Learned estimates of DFT results for possibly hypothetical materials.

| formula | symmetry | case | functional | result |
|---|---|---|---|---|
| Tl2AgNbS4 | Fddd | - | ML-r²SCAN+rVV10 | energy separation between the two highest valence bands 0.014 eV |
| CuOsMn | I4/mmm | - | ML-r²SCAN | L* 82.8 |
| Al10H9Mo2N3O8 | P-1 | - | ML-r²SCAN+rVV10 | universal elastic anisotropy index 1.72 |
| orthorhombic Sc2ZnGa5PdRh7 | Imm2 | - | ML-r²SCAN | optical dielectric constant (imaginary part, 633 nm) 20.0 |
| BaRaPt2F12 | P-31c | - | ML-r²SCAN | vibrational free energy at 50 K 50.5 meV/atom |
| monoclinic Hf2Sc2Mo3C6 | C2/m | - | ML-r²SCAN | abs. cross section per particle volume (small sphere in water, 700–1350 nm) 5.76 μm²/μm³ |
| tetragonal Pd3Ni4In | I4/mmm | - | ML-r²SCAN | bulk modulus (K) 173 GPa |
| LaMg3Sb3 | R-3 | at 300 K | ML-r²SCAN+rVV10 | polycrystalline lattice thermal conductivity (100 nm grain size) 2.07 W/(m·K) |